Surrogate-model predictions

When the CuCl(100)/KF(100) interface is calculated with ML-r²SCAN+rVV10, the work of separation is 0.37 J/m².